Surrogate-model predictions

At the ML-estimated r2SCAN+rVV10 level, a film of orthorhombic Ni$_{2}$Si(100) on rhombohedral MgAl$_{2}$Se$_{4}$(0001) (remark: this method failed a lab check: work of separation) shows a work of separation W$_{sep}$ of 1.22 J/m2.
At the ML-estimated r2SCAN+rVV10 level, Fm-3m NaCl(100) on P-3m1 Pr2O2Se(01-11) shows a work of separation W$_{sep}$ of 0.52 J/m2.